These calculated values have been blurred a little, so none is exact.

Our approximate hybrid DFT (HSE06) estimate of the E_seg (relative to bulk In0.5Ga0.5As) for Te in place of As or P at the interface of In0.5Ga0.5As on InP(001) (1.43×10¹⁴ per cm²) is about -0.06 eV.
The approximate hybrid DFT (HSE06) functional places the E_seg (relative to bulk In0.5Ga0.5As) for Al in place of Ga or In at the interface of In0.5Ga0.5As on InP(001) (1.43×10¹⁴ per cm²) at about -0.1 eV.
For the E_seg (relative to bulk Si0.5Ge0.5) of the Cu interstitial at the interface between Si0.5Ge0.5 and the Si(001) substrate (1.69×10¹⁴/cm²) (remark: another sort of site lies lower; the alloy is an ordered stand-in), approximate hybrid DFT (HSE06) yields about -0.2 eV.
With approximate hybrid DFT (HSE06), the E_seg (relative to bulk In0.5Ga0.5P) for Sn in place of Ga or In at the interface of In0.5Ga0.5P on GaAs(001) (1.56×10¹⁴ per cm²) is -0.2 eV.
At the approximate DFT (r2SCAN) level, the E_seg (relative to bulk Si0.5Ge0.5) for substitutional Te on Ge or Si sites at the Si0.5Ge0.5/Ge(001) interface (0.78×10¹⁴/cm²) (remark: the alloy is an ordered stand-in) is 0.14 eV.
Note that the approximate hybrid DFT (HSE06) E_seg (relative to bulk GaAs) for Na as an interstitial at the interface of GaAs on Ge(110) (1.46×10¹⁴ per cm²) is about -0.1 eV.
With approximate DFT (r2SCAN), the E_seg (relative to bulk In0.5Al0.5As) for O replacing As or P at the interface of In0.5Al0.5As grown on InP(001) (1.43×10¹⁴/cm²) is about 0.53 eV.
For Te incorporated on Ge or Si sites at the boundary between the Si0.75Ge0.25 layer and the underlying Si(110) (1.19×10¹⁴/cm²) (remark: the alloy is an ordered stand-in), the E_seg (relative to bulk Si0.75Ge0.25) at the approximate hybrid DFT (HSE06) level of theory is 0.0 eV.
At the approximate DFT (r2SCAN) level, the E_seg (relative to bulk GaAs) for Sn replacing Al or Ga at the interface of AlAs grown on GaAs(001) (0.78×10¹⁴/cm²) is about 0.2 eV.
[approximate DFT (r2SCAN)] The interface segregation energy E_seg with respect to bulk Si for the Cl interstitial at the interface between Si0.75Ge0.25 and the Si(001) substrate (1.69×10¹⁴/cm²) (remark: the alloy is an ordered stand-in) is about -0.09 eV.
Based on approximate DFT (r2SCAN), the E_seg (relative to bulk GaN) for Sc replacing Al or Ga at the interface of AlN grown on GaN(0001) (2.85×10¹⁴/cm²) is estimated at -0.10 eV.
Within approximate DFT (r2SCAN), the interface segregation energy E_seg with respect to bulk Ge for a substitutional Bi impurity (Ge or Si site) at the Ge-on-Si(111) interface (1.95×10¹⁴/cm²) comes to -0.16 eV.
For As incorporated on the N sublattice at the In0.25Ga0.75N-on-GaN(0001) interface (2.85×10¹⁴/cm²), the E_seg (relative to bulk GaN) at the approximate DFT (r2SCAN) level of theory is about -0.51 eV.
Checked the approximate hybrid DFT (HSE06) interface segregation energy E_seg with respect to bulk Ge for the GaAs/Ge(001) heterojunction with Sn replacing an interfacial Ge atom (1.55×10¹⁴/cm²) and got about -0.18 eV.
Modelling the O interstitial at the interface between GaAs and the Ge(110) substrate (1.46×10¹⁴/cm²) with approximate hybrid DFT (HSE06), one finds that the interface segregation energy E_seg with respect to bulk Ge is about -0.21 eV.
